Estimates, from a fitted model

# ML-estimated energy of formation [eV/atom]; ML-estimated thermal conductivity [W/(m K)]; ML-estimated Debye temperature [K]
Mn3O0.078N1.872 = -0.45 14.7 510
cesium beryllium chloride (CsBe2Cl5) = -1.95 1.04 190
LaSi0.2Pt4.8 = -0.67 22.2 276
TbOF = -4.21 5.00 405
CaBiClS2 = -1.45 1.03 216
iron silver fluoride (FeAgF4) = -2.10 1.75 283
monoclinic Tl2S3 (thallium(III) sulfide) (space group C2/c) = -0.23 0.78 141
Sb7H5 = 0.13 2.87 175
FeTeO4 = -1.39 5.00 435
ScIO = -2.81 4.04 247
iron zinc oxide (Fe2.55Zn0.45O1.95) = -1.16 5.3 384
K2SiN2 = -0.84 3.12 392
ErNbO4 (erbium niobate) = -3.46 2.92 432
AgAsS = -0.11 0.74 185
SrH2O2 = -2.01 8.1 337
samarium cobalt osmium oxide (Sm3Co9Os2O21) = -1.86 2.46 386
Er3Zn11 = -0.38 26.9 298
NaRbF2 = -2.92 2.33 312
PCl5 (phosphorus pentachloride) = -0.75 1.23 160
TaBi = 0.02 6.2 191
dysprosium iron telluride (Dy3Fe5Te12) = -0.68 1.45 188
GeNb2O6 = -2.53 2.62 455
rubidium lithium beryllium oxide (RbLiBeO2) = -2.32 2.40 415
Ga4Ba3Te6S3 = -1.23 0.83 183
RbLa3NbAuO9 = -2.89 1.28 322
Ni(AsF6)2 = -2.22 2.46 260
Rb2TeH6 = -0.30 1.66 161
YbTe4Pd = -0.73 6.0 166
YSi3 = -0.43 19.1 468
triclinic aluminum cadmium oxide (Al2Cd3O6) (space group P-1) = -2.23 5.6 380
KIr3 intermetallic = 0.10 17.9 223
Cs2Se (cesium selenide) = -1.32 0.78 114